Estimated by a model fitted to DFT

formula & functional & work of separation per unit area [J m⁻²] \\
\hline
cubic ZrIr$_3$(100)/monoclinic Ni$_3$Sn$_4$(001) interface & surrogate r2SCAN+rVV10 & 4.6 \\
trigonal ZrTe$_2$(0001)/rhombohedral LiPb(01$\bar{1}$2) interface & surrogate r2SCAN+rVV10 & 0.6 \\